Estimated by a model fitted to DFT

Task: estimate the ML-predicted r2SCAN+rVV10 result for the MgF$_2$ (100)/HfPdSn (110) interface.
Answer: work of separation 0.8 J/m²

Q: What does ML-predicted r2SCAN+rVV10 give for the Co$_2$B (101)/AuZn (100) interface?
A: The work of separation is 3.5 J/m².

Q: What does ML-predicted r2SCAN+rVV10 give for the SrN$_6$ (011)/ZnSb (010) interface?
A: The work of separation is 0.3 J/m².

Task: estimate the ML-predicted r2SCAN+rVV10 result for Cu$_3$Au (111) on MoSi$_2$ (110) (remark: this method has passed no lab check, and failed one on pairs that react).
Answer: work of separation 3.1 J/m²

Q: What does ML-predicted r2SCAN+rVV10 give for Rh (001) on WO$_3$ ($\bar{1}$01) (remark: this method failed a lab check: a work of adhesion's change between two substrates)?
A: The work of separation is 1 J/m².

Q: What does ML-predicted r2SCAN+rVV10 give for the TaN (10$\bar{1}$0) [P$\bar{6}$2m]/Nb$_3$Sn (110) interface?
A: The work of separation is 4.8 J/m².

Task: estimate the ML-predicted r2SCAN+rVV10 result for the ZrSi (010)/PdHg (110) interface.
Answer: work of separation 2.2 J/m²

Task: estimate the ML-predicted r2SCAN+rVV10 result for the Cu$_3$Sn (100)/BaZrO$_3$ (110) interface (remark: this method failed a lab check: work of separation).
Answer: work of separation 0.7 J/m²

Task: estimate the ML-predicted r2SCAN+rVV10 result for the Ni (100)/NiSi$_2$ (110) interface.
Answer: work of separation 4.3 J/m²

Q: What does ML-predicted r2SCAN+rVV10 give for the Ir$_4$Si$_5$ (001)/ZrTe (10$\bar{1}$0) interface?
A: The work of separation is 0.9 J/m².

Task: estimate the ML-predicted r2SCAN+rVV10 result for the Ba$_3$TiS$_5$ (001)/LiBr (100) interface.
Answer: work of separation 0.4 J/m²

Task: estimate the ML-predicted r2SCAN+rVV10 result for the ScPt (111)/CdTe (111)A interface (remark: this method failed a lab check: work of separation).
Answer: work of separation 1.7 J/m²